Estimated by a model fitted to DFT

Calculations on the Al_Zr–Ba_Zr center in zircon-type ZrSiO4 with ML-predicted HSE yield a binding energy of the complex for Fermi level at the valence band maximum (> 0 is attractive) of 0.78 eV.

Calculations on the B_Si–C_i center in alpha-quartz SiO2 with ML-HSE yield a binding energy of the complex for (B_Si–C_i)^{+} formed from B_Si^{-} + C_i^{2+} (> 0 is attractive) of 4.92 eV.

Calculations on As on C's site next to interstitial O in 4H-SiC [P63mc] with surrogate HSE yield a binding energy of the complex for (As_C–O_i)^{+} formed from As_C^{+} + O_i^{0} (> 0 is attractive) of -0.13 eV.

Calculations on the Hf_Ga–C_i center in beta-Ga2O3 [C2/m, no. 12] with ML-HSE yield a binding energy of the complex for (Hf_Ga–C_i)^{3+} formed from Hf_Ga^{+} + C_i^{2+} (> 0 is attractive) of -0.86 eV.